Predictions of a model fitted to DFT for known or invented materials

According to an ML model of a dielectric-dependent hybrid with spin–orbit coupling, the PbSnO3/KTa0.25Sb0.75O3 heterojunction on PbSn0.5Ti0.5O3(001) (remark: this method failed a lab check) has a valence band offset ΔE_v (positive if lower in KTa0.25Sb0.75O3) of 0.96 eV.

At the ML-r2SCAN+rVV10 level, a (101) slab of orthorhombic SmScO3 (samarium scandate) (Ibca) shows a surface energy γ of 1.35 J/m^2.

According to ML-r2SCAN meta-GGA, tetragonal CeSbRuO6 (P-421m) has an average lattice thermal conductivity κ_L at 300 K without isotope scattering (Boltzmann transport equation, r2SCAN) of 8.6 W/m·K.

At the ML-r2SCAN+rVV10 level, a-S52Te25Sb23 (remark: a learned potential made the glass) shows a volumetric mass density of 4.34 g/cm3.

At the ML-r2SCAN+rVV10 level, tetragonal NpI4F (I4/m) shows an electron effective mass m* of 5.9 mₑ.

According to ML-r2SCAN, quasi-harmonic to first order, YNi5B2 (Immm) has a r²SCAN orientation-averaged coefficient of linear thermal expansion at 300 K of 10.0 ppm/°C.

At the ML-r2SCAN+rVV10 level, the orthorhombic ThBi2(001) surface (Cmcm) shows a vacuum work function of 4.03 eV.

At the ML-r2SCAN+rVV10 with HSE06 band edges level, the TaN (110)/1L Bi2Te3 junction (remark: this method failed a lab check) shows a Schottky barrier Φ_n of -0.68 eV.

According to ML-HSE06 hybrid DFT, cubic Gd3ScO (Pm-3m) has a predicted bandgap of 0.00 eV.

At the ML-HSE06 hybrid DFT level, LiBiSn2Se4 (P2/m) shows a predicted bandgap of 0.05 eV.

At the ML-r2SCAN meta-GGA level, a-Ta2O5-ZrO2-Al2O3 (38.7 mol% ZrO2 and 13.7 mol% Al2O3, balance Ta2O5) (remark: a learned potential made the glass) shows an ε(0) of 17.4.

At the ML-r2SCAN+rVV10 level, the (10-10) surface of Pt2InFe (P-6m2) shows a surface energy γ of 1.53 J/m^2.